Machine-learning estimates, not calculations

formula & functional & remark & result \\
\hline
film of Nb$_3$B$_4$(001) on K$_2$PtS$_2$(011) & ML-estimated r²SCAN+rVV10 & this method failed a lab check: work of separation & ideal work of separation (W$_{sep}$) 1.33 J/m2 \\
Na(110) on an Al-ended Nb$_2$AlC(0001) substrate & ML-estimated r²SCAN+rVV10 & this method has passed no lab check, and failed one on pairs that react & separation work 1.15 J/m2 \\
film of Mo$_5$Si$_3$(101) on Mo$_3$Te$_4$(10-11) & ML-estimated r²SCAN+rVV10 & - & ideal work of separation (W$_{sep}$) 2.31 J/m2 \\
film of NbSi$_2$(0001) on PdCoO$_2$(0001) & ML-estimated r²SCAN+rVV10 & - & ideal work of separation (W$_{sep}$) 5.64 J/m2 \\
P6/mmm SrPd5(10-10) on Fd-3m LuIr2(100) & ML-estimated r²SCAN+rVV10 & - & ideal work of separation (W$_{sep}$) 4.17 J/m2 \\
P63/mmc Mg(10-10) on Fd-3m LaRu2(111) & ML-estimated r²SCAN+rVV10 & - & ideal work of separation (W$_{sep}$) 2.07 J/m2 \\
film of SrPd$_2$(110) on YP(100) & ML-estimated r²SCAN+rVV10 & - & ideal work of separation (W$_{sep}$) 1.93 J/m2 \\
Cu$_3$Au(111) on a zinc blende-structured BN(110) substrate & ML-estimated r²SCAN+rVV10 & this method failed its lab check & separation work 1.14 J/m2 \\
film of hexagonal NbN(10-10) on La$_2$O$_2$S(0001) & ML-estimated r²SCAN+rVV10 & this method failed a lab check: work of separation & ideal work of separation (W$_{sep}$) 0.83 J/m2 \\
film of Mo$_5$Si$_3$(101) on WS$_2$(0001) & ML-estimated r²SCAN+rVV10 & this method failed a lab check: work of separation & ideal work of separation (W$_{sep}$) 0.99 J/m2 \\
film of rhombohedral MoS$_2$(0001) on Bi$_2$Se$_3$O$_{10}$(100) & ML-estimated r²SCAN+rVV10 & - & ideal work of separation (W$_{sep}$) 0.22 J/m2 \\
film of β-W(100) on HfSe$_3$(001) & ML-estimated r²SCAN+rVV10 & this method failed a lab check: work of separation & ideal work of separation (W$_{sep}$) 2.47 J/m2 \\
film of TaO$_2$(100) on LaCd(110) & ML-estimated r²SCAN+rVV10 & - & ideal work of separation (W$_{sep}$) 1.45 J/m2 \\
Co(0001) on Ca-ended CaZrO3(010) (orthorhombic perovskite structure) & ML-estimated r²SCAN+rVV10 & this method failed a lab check: a work of adhesion's change between two substrates & separation work 1.16 J/m2 \\
film of BaPd(010) on FeAl$_3$Si$_2$(110) & ML-estimated r²SCAN+rVV10 & - & ideal work of separation (W$_{sep}$) 1.62 J/m2 \\
film of Al(110) on Si$_2$CN$_4$(100) & ML-estimated r²SCAN+rVV10 & this method failed a lab check: work of separation & ideal work of separation (W$_{sep}$) 1.37 J/m2 \\